Output of a DFT surrogate

Calculations on the H interstitial (Hᵢ) in zinc metatitanate (R3c) with ML-r²SCAN with HSE06 band edges (remark: further charges may be stable) yield a transition level above valence band (+1/0) of 3.82 eV. With ML-DFT-HSE06, we obtain for Cl incorporated on the O sublattice (Cl_{O}) in CaAs₂O₆ (P3̄1m) (remark: further charges may be stable) a transition level above valence band (+1/0) of 4.68 eV. Calculations on F incorporated on the Se sublattice (F_{Se}) in SbSe₂ (C2/m) with ML-DFT-HSE06 (remark: further charges may be stable) yield a transition level above valence band (+1/0) of 1.07 eV. With ML-DFT-HSE06, we obtain for N on O's site in MgZnO2 (R-3m) (remark: further charges may be stable) a transition level above valence band (+1/0) of 0.93 eV. With ML-DFT-HSE06, we obtain for Er incorporated on the Zn sublattice (Er_{Zn}) in Dy₂ZnS₄ (Pnma) (remark: further charges may be stable; 4f levels left out) a transition level above valence band (+1/0) of 3.22 eV. Calculations on Cd on Cs's site in Cs2PO3F (C2/c) with ML-r²SCAN with HSE06 band edges (remark: further charges may be stable) yield a transition level above valence band (+1/0) of 3.89 eV. With ML-DFT-HSE06, we obtain for Sr incorporated on the Ba sublattice (Sr_{Ba}) in Ba₂Sc₂Te₅ (I23) (remark: further charges may be stable) a transition level above valence band (+1/0) of 0.01 eV. With ML-DFT-HSE06, we obtain for an Al vacancy (V_{Al}) in ordered AlAs₀.₇₅Sb₀.₂₅ (Pmm2) (remark: further charges may be stable) a transition level above valence band (+1/0) of 0.32 eV. With ML-r²SCAN with HSE06 band edges, we obtain for Sn incorporated on the Ga sublattice (Sn_{Ga}) in gallium(III) oxide (R3̄c) (remark: further charges may be stable) a transition level above valence band (+1/0) of 4.59 eV. Calculations on interstitial Ag in AgPO3 (P-1) with ML-DFT-HSE06 (remark: further charges may be stable) yield a transition level above valence band (+1/0) of 3.05 eV. With ML-r²SCAN with HSE06 band edges, we obtain for a native Te interstitial (Teᵢ) in ordered MgTe₀.₈S₀.₂ (Immm) (remark: further charges may be stable) a transition level above valence band (+1/0) of 0.22 eV. With ML-r²SCAN+rVV10 with HSE06 band edges, we obtain for In on Cd's site in Hg4Cd5Se4S5 (C222) (remark: further charges may be stable) a transition level above valence band (+1/0) of 1.01 eV.